Rough figures, taken from calculations and perturbed at random

- wurtzite ZnO, Zn-vacancy-assisted migration of Zn-site Ti, neutral: approximate HSE06 E_mig within the (0 0 1) plane 1.78 eV
- orthorhombic YF₃, Sbᵢ diffusion, -1 charge state: approximate r2SCAN (remark: The r2SCAN search in 64 sites also met a path whose top is at only about 0.5 eV; The lowest form's or the saddle's largest moves, in the smaller cell and then in HSE06, add up to over 0.8 Å, so HSE06's value is less sure) E_mig within the (0 1 0) plane 0.21 eV
- diamond-cubic Ge, Inᵢ diffusion, +1 charge state: approximate r2SCAN E_mig for 3D diffusion 1.19 eV
- monoclinic HfO₂, Hf-vacancy-assisted migration of Hf-site Nb, -3 charge state: approximate r2SCAN migration energy along [0 0 1] 3.46 eV
- ordered ferroelectric Hf₀.₅Zr₀.₅O₂, Asᵢ diffusion, +5 charge state: approximate r2SCAN migration energy along [1 0 0] 3.12 eV
- rutile GeO₂, Fᵢ diffusion, +1 charge state: approximate r2SCAN migration energy along [1 1̄ 0] 1.21 eV
- monoclinic ZrO₂, Zr-vacancy-assisted migration of Zr-site Y, -5 charge state: approximate HSE06 (remark: The guest and the vacancy have formal charges of one sign, so they may repel, and be kept together only by the definition) migration energy along [0 0 1] 2.06 eV
- α-quartz SiO₂, Znᵢ diffusion, neutral: approximate r2SCAN migration energy along [0 0 1] 0.07 eV
- wurtzite AlN, Pᵢ diffusion, -1 charge state: approximate r2SCAN E_mig for 3D diffusion 1.52 eV
- WC-type TaN, Hᵢ diffusion: approximate r2SCAN migration energy along [0 0 1] 1.3 eV
- YOF in R-3m, Ca migration by the interstitial mechanism, rhombohedral, charge +2: approximate r2SCAN (remark: In r2SCAN the search met a form with two or more host atoms on other elements' sites, 2.2 eV under the path's top) E_mig for 3D diffusion 3.63 eV
- anatase TiO₂, Feᵢ diffusion, +3 charge state, unpaired electrons: 5: approximate HSE06 E_mig for 3D diffusion 0.84 eV
- zincblende BN, B-vacancy-assisted migration of B-site La, -3 charge state: approximate r2SCAN E_mig for 3D diffusion 4.92 eV
- LaAlO3 in R-3c, Cl migration by the vacancy mechanism, rhombohedral, on O's site, paired with a vacancy of O, charge +1: approximate HSE06 (remark: The final single points moved r2SCAN's barrier by +0.20 eV, so it depends on the k-points, or on which electronic state a run finds) migration barrier at least along [1 1 0] 3.33 eV
- bixbyite In₂O₃, Ruᵢ diffusion, +2 charge state: approximate r2SCAN (remark: At the highest saddle the closed shell isn't the lowest electronic state; If the spin changes on the way, to 2 unpaired electrons, the barrier in r2SCAN could be as low as 2.16 eV) E_mig for 3D diffusion 2.82 eV
- MoS2 in P63/mmc, Au migration by the interstitial mechanism, bulk 2H, charge +1: approximate r2SCAN (remark: r2SCAN's barrier changed by -0.11 eV from the smaller supercell to the larger, so it may not be converged in the cell's size) E_mig within the (0 0 1) plane 0.13 eV
- zincblende ZnS, Bᵢ diffusion, +3 charge state: approximate HSE06 E_mig for 3D diffusion 1.13 eV
- orthorhombic Si₂N₂O, Ruᵢ diffusion, +1 charge state, unpaired electrons: 3: approximate HSE06 migration energy along [0 0 1] 0.71 eV
- fluorite-type CoSi₂, Cᵢ diffusion: approximate r2SCAN (remark: The final single points moved r2SCAN's barrier by -0.31 eV, so it depends on the k-points, or on which electronic state a run finds; In r2SCAN a form with the displaced host atom further from the guest, or the host further rearranged, lies up to 0.5 eV below the lowest compact form) migration barrier at least along [0 1 1] 0.55 eV
- GaN in P63mc, Si migration by the interstitial mechanism, wurtzite, charge +4: approximate r2SCAN (remark: In r2SCAN another form that isn't compact lies up to 0.1 eV below the one that the barrier counts from) E_mig within the (0 0 1) plane 1.89 eV
- zincblende InP, Niᵢ diffusion, neutral: approximate r2SCAN E_mig for 3D diffusion 0.23 eV
- zincblende ZnTe, Sᵢ diffusion, -2 charge state: approximate HSE06 E_mig for 3D diffusion 1.03 eV
- rocksalt MgO, O-vacancy-assisted migration of O-site C, neutral, unpaired electrons: 2: approximate HSE06 (remark: If the spin changes on the way, to 0 unpaired electrons, the barrier in r2SCAN could be as low as 3.45 eV; If the spin changes on the way, to 0 unpaired electrons, the barrier in HSE06 could be as low as 3.22 eV) E_mig for 3D diffusion 3.46 eV
- Si3N4 in P63/m, Mn migration by the interstitial mechanism, β-phase, charge 0, unpaired electrons: 3: approximate r2SCAN migration energy along [0 0 1] 0.48 eV
- ZrSiO4 in I41/amd, Ca migration by the interstitial mechanism, zircon-type, charge +2: approximate HSE06 migration energy along [0 0 1] 0.25 eV
- zincblende AlAs, As-vacancy-assisted migration of As-site N, +1 charge state: approximate HSE06 E_mig for 3D diffusion 3.36 eV